ML-r²SCAN gives Cs$_5$Ag$_5$HgAs$_4$ [#10] an E$_{form}$ of -0.4 eV atom⁻¹.

ML-r²SCAN gives Gd$_7$HfTi$_7$Nb$_{14}$ [#198] an E$_{form}$ of 0.1 eV atom⁻¹.

ML-r²SCAN gives Ca3Pd4Si13 [Pmm2] an E$_{form}$ of -0.4 eV atom⁻¹.

ML-r²SCAN gives PtWSi$_2$ [#107] an E$_{form}$ of -0.3 eV atom⁻¹.

ML-r²SCAN predicts that Li$_{21}$Al$_7$Si$_3$Ge$_9$ [#160] has an E$_{form}$ of -0.4 eV atom⁻¹.

ML-r²SCAN gives Y$_2$ScN$_3$ [#62] an E$_{form}$ of -2.0 eV atom⁻¹.

ML-r2SCAN+rVV10 gives Al$_2$NbO$_4$Cl$_3$ [#11] an E$_{form}$ of -2.7 eV atom⁻¹.

ML-r²SCAN predicts that ordered Ba$_{0.375}$Ca$_{0.625}$ [#65] has an E$_{form}$ of 0.0 eV atom⁻¹.